Values estimated by a neural network for real and hypothetical materials (not calculations):

According to ML-r²SCAN+rVV10, CaAg₇Al₅ in Imm2, orthorhombic has an atomization energy per atom of 3.46 eV atom⁻¹.